Learned estimates of DFT results for real and hypothetical materials (not calculations).

[ML-HSE06 hybrid DFT] YAl5GaP2N5 (P-1, no. 2): predicted electronic band gap = 2.71 eV
[ML-HSE06 hybrid DFT] Zr3TiMn4O12 (R3m, no. 160) (remark: without LO-TO splitting): highest Γ-point phonon frequency = 765 cm⁻¹
[ML-r2SCAN meta-GGA] TbZr12BePt2C9 (C2/c, no. 15): electrical resistivity at 300 K = 75 μΩ cm
[ML-r²SCAN+rVV10] yttrium (0001) contact to monolayer hafnium diselenide: ideal work of separation (unrelaxed) = 2.13 J m⁻²
[ML-r²SCAN+rVV10] (C6H6S2)(C10H2N4) (P-1, no. 2): CBM effective mass = 4.2 mₑ
[ML-r²SCAN+rVV10 with HSE06 band edges] cubic carbon (110)/β-PbF2 (110) heterojunction: hole barrier from the film into the substrate = 0.82 eV
[ML-r2SCAN meta-GGA] YPt3/InAlAs2 (001) Schottky junction: interface energy per unit area = 0.26 J m⁻²
[ML-r2SCAN meta-GGA] rhombohedral GaF3, (01-15)-oriented surface, from the bulk band edges: IP = 11.69 eV